# Estimates from a network trained on simulations for known or invented materials (not first-principles results)

Formula, Functional, Remark, Result
"β-In0.5Al0.5GaO3–β-Al0.25In0.5Ga1.25O3 heterointerface, (010) orientation, at the in-plane lattice constant of β-Al1.25In0.25Ga0.5O3", an ML model of a dielectric-dependent hybrid + SOC, this method failed a lab check, conduction band offset ΔE_c (positive if lower in β-Al0.5In0.5GaO3) -0.18 eV
PbHfO3/Ba0.5Ca0.5Sn0.25Ge0.75O3 on K0.5Na0.5NbO3(001), an ML model of a dielectric-dependent hybrid + SOC, this method failed a lab check, conduction band offset ΔE_c (positive if lower in PbHfO3) -1.47 eV